A fitted model's guesses for materials that may not exist (not calculations)

When Si0.625Ge0.375/Si0.875Ge0.125 grown on Si0.6875Ge0.3125(001) is calculated with ML-HSE06+SOC (remark: this method failed a lab check), the valence band lineup (Si0.625Ge0.375 measured from Si0.875Ge0.125) is 0.17 eV. We ran ML-r²SCAN+rVV10 on orthorhombic MgTi2O5(110)/cubic CdSe(100) (remark: this method failed a lab check) and found that its W_sep is 0.54 J m⁻². We ran ML-HSE06+SOC on In0.125Al0.125Ga0.75As/InP grown on InP(001) (remark: this method failed a lab check) and found that its valence band lineup (In0.125Al0.125Ga0.75As measured from InP) is 0.51 eV. We ran ML-HSE06 hybrid DFT on GdLaCO5 (Cmcm, orthorhombic) and found that its predicted E_gap is 5.93 eV. We ran ML-r2SCAN meta-GGA on a neutral O vacancy (V_O) in PdCuO2 (Pmmm, orthorhombic) (O-rich limit) and found that its ΔEf is 2.72 eV. When As11S11Se46Te32 glass is calculated with ML-r²SCAN+rVV10 (remark: a learned potential made the glass), the dens. is 4.70 g/cm^3. When Ga5Sr2Ge3 (P-4m2, tetragonal) is calculated with ML-r2SCAN meta-GGA, the shear modulus is 19.9 GPa. When the La3Ti/a-Al2O3 interface is calculated with ML-r2SCAN meta-GGA (remark: a learned potential made the glass; this method failed a lab check), the effective work function of the metal on the dielectric is 3.39 eV. When the (021) surface of CuSiN2 (Cmce) (from the bulk band edges) is calculated with ML-HSE06 hybrid DFT, the E_vac − E_VBM is 6.44 eV. When LiBrO4·3H2O (P6_3mc, hexagonal) is calculated with ML-r²SCAN+rVV10, the shear modulus is 14.1 GPa. When amorphous Si–Sc–Ti–O–N (17.1 at.% Si, 14.7 at.% Sc, 8 at.% Ti, 36.1 at.% O and 24.1 at.% N) is calculated with ML-r2SCAN meta-GGA (remark: a learned potential made the glass), the ΔE_form is -2.41 eV atom⁻¹. We ran ML-r2SCAN meta-GGA on amorphous Ta78Ge14Ba8 oxide (remark: a learned potential made the glass) and found that its εs is 16.5.